{"compound": "Mn5Sc2S8", "space_group": "I-4m2", "method": "ML-HSE06+D3", "formation energy [eV per atom]": -1.36}
{"compound": "monoclinic AgGeLaSe₃", "space_group": "P2₁/m", "method": "ML-r2SCAN+rVV10", "hole eff. mass [m_0]": 0.84}
{"compound": "AuZn/Si(100) stack, with interfacial La", "method": "ML-r2SCAN with HSE06 band edges", "remark": "this method failed a lab check", "n-type Schottky barrier [eV]": 0.43}
{"compound": "TiHfSi2", "space_group": "P21/m", "system": "(10-1) surface", "method": "an ML model of the study of adsorption in HSE06 (starting from r2SCAN's structures)", "ΔE_ads(NH₃) at the HSE06 level [eV]": -1.05}